Estimated by a model fitted to DFT

A complex of one Ag atom in place of a host Ga atom and one Zn atom in place of a host Ga atom at nearest-neighbour separation in zinc-blende GaSb was studied in surrogate HSE06, where its association energy for Ag_Ga(-2) + Zn_Ga(-1) → Ag_Ga–Zn_Ga(-3) equals -0.47 eV. Within ML-r2SCAN, Br(i)(-1) in Y3Al5O12 (Ia-3d) (garnet) is found to have a long-range migration barrier of 1.02 eV. Si substituting for Al paired with a Zn_Al substitution in theta-Al2O3 was studied in ML-predicted HSE06, where its energy released by the reaction Si_Al(+1) + Zn_Al(-1) → Si_Al–Zn_Al(0) equals 0.64 eV. Within ML-HSE06, the Sn_Zr-Cl_i complex in monoclinic ZrO2 is found to have a binding energy (attraction positive) for Sn_Zr(0) + Cl_i(+1) → Sn_Zr–Cl_i(+1) of 0.24 eV.